Q: What does ML-r2SCAN meta-GGA give for Ba3SrZn2Mo2O12 (R3m) (remark: without LO-TO splitting)?
A: The maximum zone-center phonon frequency (no LO-TO splitting) is 820 cm^-1.

Task: estimate the ML-r2SCAN+rVV10 result for a-Bi27.2Ba16O56.8 (remark: a learned potential made the glass).
Answer: elastic modulus (E) 33.4 GPa

Task: estimate the ML-HSE06 hybrid DFT result for P vacancy in MgSnP2 (I-42d) (remark: further charges may be stable).
Answer: (+/0) thermodynamic transition level above the valence band edge 0.86 eV

Task: estimate the ML-r2SCAN+rVV10 result for a-Hf14.1Al12Si9.2O64.7 (remark: a learned potential made the glass).
Answer: mass density (ρ) 5.66 g cm⁻³

Q: What does ML-HSE06 hybrid DFT give for CuFeGaRhO5 (P3m1)?
A: The estimated electronic band gap is 1.76 eV.

Q: What does ML-HSE06 hybrid DFT give for CuI(001) (P4_2/ncm) (from the bulk band edges)?
A: The valence band maximum below the vacuum level is 5.42 eV.

Task: estimate the ML-B3LYP result for K2FeAlO4 (Pca2_1).
Answer: estimated electronic band gap 4.77 eV

Q: What does ML-r2SCAN+rVV10 give for S/Sc site exchange in ScMo6S8 (R-3) (charge: 0)?
A: The ΔE for site exchange of a nearby atom pair is 4.77 eV.

Q: What does ML-r2SCAN with HSE06 band edges give for Au at the Ga position in Ga4AsP3 (P-43m) (in the growth that favours it most) (remark: further charges may be stable)?
A: The ΔHf (EF = E_VBM + Eg/2) is 1.54 eV.

Task: estimate the ML-r2SCAN meta-GGA result for U2Te2Ge (P2_1/m).
Answer: bulk resistivity at room temperature 147 uOhm cm

Task: estimate the ML-r2SCAN meta-GGA result for AgZn in contact with CdSe (000-1).
Answer: γ_int 0.39 J/m2

Q: What does ML-r2SCAN+rVV10 with HSE06 band edges give for R-3m LaCuO2(11-20) on P-421m BaSe3(100)?
A: The ΔEv (LaCuO2 relative to BaSe3) is -0.15 eV.

Q: What does ML-r2SCAN meta-GGA give for amorphous arsenic-antimony-selenium (9 at.% As, 35 at.% Sb and 56 at.% Se) (remark: a learned potential made the glass)?
A: The static k value is 25.4.

Task: estimate the ML-r2SCAN meta-GGA result for WIr3 in contact with AlGaN2 (000-1).
Answer: γ_int 2.29 J/m2

Task: estimate the ML-r2SCAN meta-GGA result for Ca2GeO4 (Fddd).
Answer: average linear thermal expansivity at T = 300 K 8.8 ppm/°C

Q: What does an ML model of a dielectric-dependent hybrid with spin–orbit coupling give for the β-Al1.25Ga0.75O3–β-In0.5Ga1.5O3 heterointerface grown on β-Al1.25In0.5Ga0.25O3(001) (remark: this method failed a lab check)?
A: The ΔEv (β-Al1.25Ga0.75O3 relative to β-In0.5Ga1.5O3) is -0.29 eV.

Q: What does ML-r2SCAN meta-GGA give for amorphous silicon-arsenic-sulfur (30 at.% Si, 12 at.% As and 58 at.% S) (remark: a learned potential made the glass)?
A: The static k value is 5.44.

Task: estimate the ML-r2SCAN+rVV10 result for PbLu2O2 (I4/mmm).
Answer: formation energy from the elements -2.83 eV/atom

Task: estimate the ML-r2SCAN meta-GGA result for amorphous SiO2/HfO2 with a mixed-oxide dipole layer (50% Ba, 50% W, 3.6×10¹⁴ cations/cm²) (remark: a learned potential made the glass; this method failed a lab check; the HfO2 is largely crystalline).
Answer: ΔVT -0.815 V

Task: estimate the ML-r2SCAN+rVV10, quasi-harmonic to first order result for InGaS3 (Cmc2_1).
Answer: mean linear thermal expansion coefficient at 300 K from r2SCAN 9.8 ppm/°C

Q: What does ML-r2SCAN+rVV10 with HSE06 band edges give for Al at the Zn position in MgHgZn2Se4 (I-42m) (in the growth that favours it most) (remark: further charges may be stable)?
A: The ΔHf (EF = E_VBM + Eg/2) is -0.12 eV.

Q: What does ML-DFT (PBEsol) give for Ti3Pb (Pm-3m)?
A: The bulk modulus B is 119 GPa.

Task: estimate the ML-HSE06 with spin–orbit coupling result for In0.5Al0.125Ga0.375As/In0.125Ga0.875Sb on GaSb(001) (remark: this method failed a lab check).
Answer: ΔEc (In0.125Ga0.875Sb relative to In0.5Al0.125Ga0.375As) 0.62 eV

Task: estimate the ML-r2SCAN+rVV10 result for Ca4SnO5(121) (I4).
Answer: valence band maximum below the vacuum level 3.61 eV

Q: What does ML-r2SCAN+rVV10 give for the AsO(OH)2 homobilayer (remark: this method failed a lab check)?
A: The separation energy per unit area is 0.351 J/m2.

Q: What does ML-r2SCAN meta-GGA give for Ta4MnGa3(10-12) (P6_3/mmc)?
A: The work function φ is 4.22 eV.

Q: What does ML-HSE06 hybrid DFT give for SrCaZn4N4 (P2_1/m)?
A: The formation energy from the elements is -0.39 eV/atom.

Q: What does ML-DD-RSH-CAM give for Mn on In's site in InGa3As4 (P-43m) (remark: further charges may be stable)?
A: The (0/-) thermodynamic transition level above the valence band edge is 0.15 eV.

Task: estimate the ML-HSE06 with spin–orbit coupling result for In0.4375Ga0.5625As/GaAs0.8125P0.1875 on InP(001) (remark: this method failed a lab check).
Answer: ΔEc (GaAs0.8125P0.1875 relative to In0.4375Ga0.5625As) 0.30 eV

Task: estimate the ML-r2SCAN+rVV10 result for Zr2O3Te (Pca2_1).
Answer: hole effective mass mp* 0.58 m_e

Q: What does ML-r2SCANh give for FeGdO3 (Pna21)?
A: The ε(0) is 21.9.

Task: estimate the ML-r2SCAN, without spin-orbit coupling result for Ca3Be8Al6GeSnN16 (P3m1).
Answer: average electron effective mass 0.50 m_e